Please note that all values here are machine-learned estimates of the indicated method's results, not actual calculations or measurements. Some random noise has been added.

For Y(0001) bonded to anti-CdI2-type Ta2C(01-11) with a sheet density of 5.7e14 O atoms per cm² in between (remark: not checked against measurements), the relaxed work of separation at the ML-r2SCAN level of theory is 1.84 J/m2.
The ML-r2SCAN number for the dopant segregation energy (positive if the dopant prefers the semiconductor interior to every interface site) of the Ga-on-Ge substitution at the plane of contact between ZrNi2Ga (relaxed from COD 1522464) and Ge(110) (remark: an idealized interface) is about -0.2 eV.
Result for the SnIn3V complex in germanium, ML-HSE06 level, total binding energy (fully separated minus clustered, neutral charge states throughout): 3.4 eV.
At the ML-r2SCAN level, the work of separation for the interface between Pd(111) and tugarinovite-type MoO2(100) containing 0.62 ML of H (remark: not checked against measurements) is 0.8 J/m².
